Output of a DFT surrogate for materials that may not exist:

ML-DFT (r2SCAN) gives a neutral missing O atom in monoclinic ZnSrPoO5 (C2/c, #15) (O-rich regime) a defect formation enthalpy ΔHf of 1.15 eV.
ML-hybrid DFT (HSE06) predicts that YCu4As2O11 (P1) has a high-frequency dielectric constant of 4.38.
ML-r2SCAN+rVV10 with HSE06 band edges gives monolayer Bi2Se3 on RuAl(110) (remark: this method failed a lab check) an Ec − EF at the interface of -0.51 eV.
ML-DFT (PBEsol) gives orthorhombic Mg11Hf2BN11 (Pnnm, #58) a ΔEf of -0.99 eV per atom.
ML-DFT (r2SCAN) gives orthorhombic Sn3Ag6Ra2BaSe12 (P2_12_12_1, #19) a predicted VBM–CBM gap of 0.82 eV.
ML-r2SCAN with HSE06 band edges predicts that an O dopant on a Se site in hexagonal LaTlSe2 (P6_3/mmc, #194) (under the most favorable growth conditions for the defect) (remark: further charges may be stable) has a defect formation energy E^f for a mid-gap Fermi level of 1.14 eV.
ML-r2SCAN+rVV10 predicts that orthorhombic Sr2PdO3 (001)/orthorhombic InGaN2 (100) [wurtzite (11-20)] (remark: this method failed a lab check) has a work of interfacial separation of 1.37 J m⁻².
ML-evGW0 gives K3Tl3Si2O10 (C222) a predicted VBM–CBM gap of 3.27 eV.